# Output of a DFT surrogate for possibly hypothetical materials (not simulated directly)

Task: estimate the ML-r2SCAN meta-GGA result for amorphous Cu81Ga19 (remark: a learned potential made the glass).
Answer: ρ 8.43 g/cm³

Task: estimate the ML-r2SCAN+rVV10 result for melt-quenched amorphous Hf0.74B0.26O1.87 (remark: a learned potential made the glass).
Answer: ρ 7.97 g/cm³

Task: estimate the ML-r2SCAN+rVV10 result for amorphous SrO-SnO2-WO3 (molar ratio 37:36:27) (remark: a learned potential made the glass).
Answer: ρ 5.84 g/cm³

Task: estimate the ML-r2SCAN+rVV10 result for melt-quenched amorphous Ga0.64Sr0.18Al0.18O1.41 (remark: a learned potential made the glass).
Answer: ρ 4.60 g/cm³

Task: estimate the ML-r2SCAN+rVV10 result for amorphous Ta51Zn30Pb19 oxide (remark: a learned potential made the glass).
Answer: ρ 7.61 g/cm³

Task: estimate the ML-r2SCAN meta-GGA result for amorphous Ni71Co11Al18 (remark: a learned potential made the glass).
Answer: ρ 7.87 g/cm³

Q: What does ML-r2SCAN+rVV10 give for melt-quenched amorphous La0.93Nb0.07Ox (remark: a learned potential made the glass)?
A: The ρ is 6.15 g/cm³.

Q: What does ML-r2SCAN+rVV10 give for melt-quenched amorphous B0.49Ba0.28Ti0.23O1.48 (remark: a learned potential made the glass)?
A: The ρ is 3.80 g/cm³.

Q: What does ML-r2SCAN+rVV10 give for melt-quenched amorphous P0.41Ba0.31Nb0.28O2.04 (remark: a learned potential made the glass)?
A: The ρ is 4.16 g/cm³.

Task: estimate the ML-r2SCAN+rVV10 result for melt-quenched amorphous Se0.55As0.25Hf0.2 (remark: a learned potential made the glass).
Answer: ρ 6.16 g/cm³

Q: What does ML-r2SCAN+rVV10 give for melt-quenched amorphous La0.82Ti0.18Ox (remark: a learned potential made the glass)?
A: The ρ is 5.93 g/cm³.

Task: estimate the ML-r2SCAN+rVV10 result for melt-quenched amorphous Ta0.43Hf0.38Al0.19O2.12 (remark: a learned potential made the glass).
Answer: ρ 7.73 g/cm³

Task: estimate the ML-r2SCAN+rVV10 result for melt-quenched amorphous silicon magnesium yttrium oxynitride (Si0.56Mg0.35Y0.09O1.42N0.123) (remark: a learned potential made the glass).
Answer: ρ 2.99 g/cm³

Task: estimate the ML-r2SCAN+rVV10 result for amorphous Sn82Si18 oxide (remark: a learned potential made the glass).
Answer: ρ 5.78 g/cm³

Q: What does ML-r2SCAN+rVV10 give for melt-quenched amorphous silicon calcium oxynitride (Si0.73Ca0.27O1.39N0.226) (remark: a learned potential made the glass)?
A: The ρ is 2.65 g/cm³.

Task: estimate the ML-r2SCAN+rVV10 result for melt-quenched amorphous Si0.52Se0.31As0.17 (remark: a learned potential made the glass).
Answer: ρ 3.39 g/cm³

Q: What does ML-r2SCAN+rVV10 give for melt-quenched amorphous Ge0.7Ga0.21Zr0.09O1.9 (remark: a learned potential made the glass)?
A: The ρ is 4.15 g/cm³.

Q: What does ML-r2SCAN+rVV10 give for amorphous Ge55As27S18 (remark: a learned potential made the glass)?
A: The ρ is 4.65 g/cm³.

Q: What does ML-r2SCAN+rVV10 give for melt-quenched amorphous Si0.78B0.18P0.04Ox (remark: a learned potential made the glass)?
A: The ρ is 2.15 g/cm³.

Task: estimate the ML-r2SCAN+rVV10 result for amorphous Si7S57Te36 (remark: a learned potential made the glass).
Answer: ρ 3.66 g/cm³

Q: What does ML-r2SCAN+rVV10 give for melt-quenched amorphous In0.78Mg0.19Ge0.03Ox (remark: a learned potential made the glass)?
A: The ρ is 6.30 g/cm³.

Task: estimate the ML-r2SCAN+rVV10 result for amorphous In63Te37 (remark: a learned potential made the glass).
Answer: ρ 6.15 g/cm³

Task: estimate the ML-r2SCAN+rVV10 result for amorphous Ta91Al9 oxide (remark: a learned potential made the glass).
Answer: ρ 7.19 g/cm³

Q: What does ML-r2SCAN+rVV10 give for melt-quenched amorphous hafnium aluminum boron oxynitride (Hf0.74Al0.21B0.05O1.314N0.371) (remark: a learned potential made the glass)?
A: The ρ is 8.44 g/cm³.